These calculated values have been blurred a little, so none is exact

Calculations on a La_Hf substitution next to the O vacancy in HfZrO4 (Pc) (an ordered alloy) with approximate HSE06 yield a transition level for -2/-3 relative to the VBM of 4.67 eV.

Calculations on the O vacancy with N at a site normally held by O as its nearest neighbour in quartz-type GeO2 with approximate HSE06 (remark: N_O–v_O(-1) has rearranged away from the named sites) yield a binding energy of the pair in charge state -1 of 0.45 eV.

With approximate HSE06, we obtain for the N_O-Cu_i complex in alpha-quartz SiO2 (P3221) a charge transition level (+2/+1) below the conduction band minimum of 7.22 eV.

With approximate HSE06, we obtain for strontium replacing a lanthanum atom beside a fluorine atom occupying an oxygen site in rhombohedral perovskite LaAlO3 a distance of the +1/0 level below the conduction band of 5.35 eV.